README: all listed values are machine-learned estimates of what the stated method would give and should not be cited as calculations or measurements. Some random noise has been added.

As for the Be_Si substitutional defect at the interface that Si(110) forms with Ti3Pt5 (remark: an idealized interface), the interface segregation energy with estimated r2SCAN comes out at -2.1 eV.
Estimated r2SCAN predicts the segregation energy (final minus initial energy as the dopant leaves the semiconductor interior for the best interface site) for the Ag interstitial placed at the Ti2In5-on-Si(111) interface (remark: an idealized interface) to be -2.37 eV.
If you need the interfacial segregation energy for As occupying one Si site located at the Si(110)/Er (hcp) boundary (remark: an idealized interface), estimated r2SCAN gives -1.5 eV.
Turning to the Bi-on-Ge substitution at the plane of contact between PdSi (MnP type) and Ge(100) (remark: an idealized interface), the estimated r2SCAN energy of segregation (dopant at the optimal interface site minus dopant in the semiconductor) amounts to about -1.2 eV.
For a system consisting of Al substituting for Si at the plane of contact between Ti2Pd and SiGe(100) (remark: an idealized interface), the estimated r2SCAN dopant segregation energy (positive if the dopant prefers the semiconductor interior to every interface site) is about -1.05 eV.
Density functional theory with estimated r2SCAN puts the minimum segregation energy (interface minus semiconductor interior, at the most favourable site) for Mg at a site normally held by Si at the Si(110) face beneath a layer of Ni3Ge (Cu3Au type) (remark: an idealized interface) at -2.9 eV.
According to estimated r2SCAN, the segregation energy per atom (most stable interface position minus a position inside the semiconductor) for a single W interstitial at the junction of Sn and Si(111) (remark: an idealized interface) equals about -1.2 eV.
The estimated r2SCAN data give the interface segregation energy (referenced to the dopant inside the semiconductor, negative if the best interface site attracts it) for Hf at an interstitial site in the interfacial region of YGe/Si(110) (remark: an idealized interface) as -2.05 eV.
The interface segregation energy (lowest-energy interface site minus semiconductor bulk site) that estimated r2SCAN assigns to an extra B atom between lattice sites sitting between the Mo2C film and the SiGe(100) surface (remark: an idealized interface) is -3.1 eV.
For an extra Cl atom between lattice sites at the interface of TiAl3 on Ge(111) (remark: an idealized interface), the solute segregation energy (energy with the dopant at its preferred interface site less that with it in the semiconductor) at the estimated r2SCAN level of theory is about -2.0 eV.
Method: estimated r2SCAN; property: interfacial segregation energy; structure: the Fe interstitial where NbPtSi (relaxed from COD 1522281) meets Ge(100) (remark: an idealized interface); value: -2.6 eV.
Going by estimated r2SCAN, the dopant segregation energy (best interface site relative to the semiconductor interior, negative if the interface is preferred) for Be at a site normally held by Si at the interface that Si(100) forms with Rh (remark: an idealized interface) should be -1.5 eV.
Note on an interface between YIn3 (relaxed from COD 1539399) and Si(110) containing Ge occupying one Si site (remark: an idealized interface): best-site segregation energy with estimated r2SCAN is 0.17 eV.
When one Mg atom in place of a host Si atom located at the SiGe(100)/Hf2Ga boundary (remark: an idealized interface) is treated with estimated r2SCAN, the solute segregation energy (energy with the dopant at its preferred interface site less that with it in the semiconductor) is -2.34 eV.
At the estimated r2SCAN level, the dopant segregation energy for In occupying one Si site where NiSi2 meets SiGe(110) (remark: an idealized interface) is -0.5 eV.
Note on Mg on the Si sublattice at the Re/Si(111) interface (remark: an idealized interface): segregation energy per dopant atom with estimated r2SCAN is -3.4 eV.
